Machine-learning estimates, not calculations

I-4 ZnIn2Se4(100) on F-43m BeTe(110) by ML-predicted r²SCAN+rVV10 -> work per unit area to separate the interface into two free surfaces 0.43 J/m²
cubic YSe(100) on top of cubic CsPbF3(110) by ML-predicted r²SCAN+rVV10 (remark: this method failed a lab check: work of separation) -> work per unit area to separate the interface into two free surfaces 0.9 J/m²
monoclinic Ni5Ge3(110) on top of tetragonal NbAs(101) by ML-predicted r²SCAN+rVV10 -> work per unit area to separate the interface into two free surfaces 2.87 J/m²
cubic ScB12(100) on top of orthorhombic Sr3GeO(010) by ML-predicted r²SCAN+rVV10 (remark: this method failed a lab check: work of separation) -> work per unit area to separate the interface into two free surfaces 1.99 J/m²
cubic MgAg(100) on top of orthorhombic Te2SO7(110) by ML-predicted r²SCAN+rVV10 (remark: this method failed a lab check: work of separation) -> work per unit area to separate the interface into two free surfaces 1.71 J/m²
marcasite-type CuSe2(010) on top of fcc Cu(100) by ML-predicted r²SCAN+rVV10 -> work per unit area to separate the interface into two free surfaces 1.64 J/m²
palmierite-type Ba3V2O8(0001) on top of rhombohedral Ba3As2O8(0001) by ML-predicted r²SCAN+rVV10 -> work per unit area to separate the interface into two free surfaces 1.37 J/m²
tetragonal Ba2Nb5O9(001) on top of cubic PbS(100) by ML-predicted r²SCAN+rVV10 (remark: this method failed a lab check: work of separation) -> work per unit area to separate the interface into two free surfaces 1.3 J/m²
monoclinic TaSe3(001) on top of fcc Pd(111) by ML-predicted r²SCAN+rVV10 -> work per unit area to separate the interface into two free surfaces 1.82 J/m²
cubic Mo3Ge(100) on top of sulvanite-type Cu3VSe4(100) by ML-predicted r²SCAN+rVV10 (remark: this method failed a lab check: work of separation) -> work per unit area to separate the interface into two free surfaces 1.83 J/m²
trigonal TiTe2(0001) on top of fcc Rh(111) by ML-predicted r²SCAN+rVV10 -> work per unit area to separate the interface into two free surfaces 1.71 J/m²
tetragonal W5Si3(100) on top of cubic NaF(100) by ML-predicted r²SCAN+rVV10 (remark: this method failed a lab check: work of separation) -> work per unit area to separate the interface into two free surfaces 0.62 J/m²
Pb(001)/scheelite-structured HfGeO4(001) by ML-predicted r²SCAN+rVV10 (remark: this method failed a lab check: a work of adhesion's change between two substrates) -> reversible work per unit area to separate the interface into two free surfaces 0.44 J/m²
I-42m V3S(100) on Pm-3m ThRh3(100) by ML-predicted r²SCAN+rVV10 -> work per unit area to separate the interface into two free surfaces 4.58 J/m²
hexagonal Pt2B(0001) on top of orthorhombic Ni2Ge(001) by ML-predicted r²SCAN+rVV10 -> work per unit area to separate the interface into two free surfaces 3.65 J/m²
La(001)/MnP-structured PtSi(011) by ML-predicted r²SCAN+rVV10 (remark: this method has passed no lab check, and failed one on pairs that react) -> reversible work per unit area to separate the interface into two free surfaces 3.1 J/m²
P-3m1 Ta2C(01-11) on Fm-3m TbAs(100) by ML-predicted r²SCAN+rVV10 -> work per unit area to separate the interface into two free surfaces 2.08 J/m²
R32 Ni3S2(01-12) on Pm-3m HfIr3(100) by ML-predicted r²SCAN+rVV10 -> work per unit area to separate the interface into two free surfaces 3.6 J/m²
cubic NiAl(110) on top of cubic LaTe(100) by ML-predicted r²SCAN+rVV10 -> work per unit area to separate the interface into two free surfaces 1.47 J/m²
R-3c Ni3C(10-14) on P21/c HfO2(11-1) by ML-predicted r²SCAN+rVV10 (remark: this method failed a lab check: work of separation) -> work per unit area to separate the interface into two free surfaces 1.76 J/m²
fcc Rh(111) on top of orthorhombic Ti6Ge5(110) by ML-predicted r²SCAN+rVV10 -> work per unit area to separate the interface into two free surfaces 5.03 J/m²
Pnma PdSi(101) on P6222 NbGe2(10-11) by ML-predicted r²SCAN+rVV10 -> work per unit area to separate the interface into two free surfaces 2.37 J/m²
hexagonal Ti5Si3(10-10) on top of cubic TiW(110) [bcc (110)] by ML-predicted r²SCAN+rVV10 -> work per unit area to separate the interface into two free surfaces 4.5 J/m²
cubic Ni3Ge(111) on top of trigonal Ta2C(0001) by ML-predicted r²SCAN+rVV10 -> work per unit area to separate the interface into two free surfaces 5.04 J/m²